Estimates for ideal, clean interfaces

With ML-predicted r2SCAN+rVV10, we obtain for the cubic carbon(110)/cubic LuNiSb(110) interface a work of separation of 3.16 J/m². With ML-predicted r2SCAN+rVV10, we obtain for the rhombohedral diyttrium carbide (10-14)/cubic hafnium nitride (100) interface a work of separation of 1.98 J/m².